These calculated values have been blurred a little, so none is exact

Formula; Symmetry; System; Functional; Remark; Result
monoclinic Ga2O3; -; F on O's site next to a vacancy of O; approximate HSE06; -; location of ε(+3/+1) above the valence band edge 1.58 eV
α-Al2O3; -; La on Al's site next to Ti on Al's site; approximate HSE06; -; transition level for +3/+2 relative to the VBM 0.15 eV
m-ZrO2; -; Ca_Zr-Sr_Zr complex; approximate HSE06; the host may rearrange around Ca_Zr–Sr_Zr(-2); -2/-4 level, VBM-referenced 1.88 eV
Hf0.5Zr0.5O2 in hafnia's polar orthorhombic form, with Hf and Zr in alternate (001) planes; -; nearest-neighbour pair of the W-on-Hf substitution and substitutional N on the O site; approximate HSE06; "N_O–W_Hf(+5) may not be converged; a level of N_O–W_Hf may be missing"; ε(+5/+3) referenced to the valence band edge 1.54 eV
wurtzite GaN; -; vacant N site next to a H interstitial; approximate HSE06; the atom fills the vacancy; ε(+2/0) − E_V 2.15 eV
monoclinic HfO2; -; vacancy on the oxygen site; approximate HSE06; -; ε(+2/+1) − E_V 3.4 eV
diamond cubic Si; -; nearest-neighbor pair of N substituting for Si and Ge replacing a Si atom; approximate HSE06; -; 0/-1 level, VBM-referenced 1.11 eV
cubic CaF2; -; nearest-neighbor pair of a missing F atom and Y in place of one Ca atom; approximate HSE06; at or just beyond a band edge in HSE06; transition level above valence band (-1/-2) 9.73 eV
4H-SiC; -; aluminum in place of one silicon atom next to interstitial carbon; approximate HSE06; -; transition level above valence band (+1/0) 1.69 eV
cubic Y2O3; -; F_O-V_O pair; approximate HSE06; -; +1/0 ionization level above the VBM 4.76 eV
rock-salt MgO; -; F in place of one O atom next to a missing Mg atom; approximate HSE06; -; +2/+1 level relative to the VBM -0.6 eV
bixbyite In2O3; -; Al on In's site next to N on O's site; approximate HSE06; the host may rearrange around Al_In–N_O(+3); transition level above valence band (+3/+2) 1.82 eV
alpha-quartz SiO2; P3221; nearest-neighbour configuration of C occupying one O site and Ga at a site normally held by Si; approximate HSE06; C_O–Ga_Si can rearrange into a lower defect; ε(-1/-2) − E_V 5.68 eV
wurtzite AlN; -; nearest-neighbor pair of a vacancy on the Al site and O substituting for N; approximate HSE06; -; ε(-1/-2) referenced to the valence band edge 2.12 eV
hexagonal La2O3; P-3m1; interstitial H; approximate HSE06; -; thermodynamic charge transition level (+1/-1) from the valence band 2.84 eV